crystal, method, remark, result
Cd₀.₇₅Zn₀.₂₅Se/ZnTe₀.₃₇₅Se₀.₆₂₅ interface on Zn₀.₃₇₅Cd₀.₆₂₅Se(001), ML-HSE06+SOC, this method failed a lab check, VBO (Zn₀.₂₅Cd₀.₇₅Se relative to ZnSe₀.₆₂₅Te₀.₃₇₅) -0.48 eV
In0.5625Ga0.4375As/AlAs0.3125Sb0.6875 on In0.25Al0.75Sb(001), ML-HSE06+SOC, this method failed a lab check, VBO (In₀.₅₆₂₅Ga₀.₄₃₇₅As relative to AlAs₀.₃₁₂₅Sb₀.₆₈₇₅) 0.12 eV
InAs/In₀.₅₆₂₅Al₀.₄₃₇₅As₀.₁₈₇₅Sb₀.₈₁₂₅ interface on InAs(110), ML-HSE06+SOC, this method failed a lab check, VBO (InAs relative to In₀.₅₆₂₅Al₀.₄₃₇₅As₀.₁₈₇₅Sb₀.₈₁₂₅) -0.54 eV
GaP₀.₁₈₇₅As₀.₈₁₂₅/Ga₀.₄₃₇₅Al₀.₅₆₂₅As interface on GaAs(001), ML-HSE06+SOC, this method failed a lab check, VBO (GaAs₀.₈₁₂₅P₀.₁₈₇₅ relative to Al₀.₅₆₂₅Ga₀.₄₃₇₅As) 0.27 eV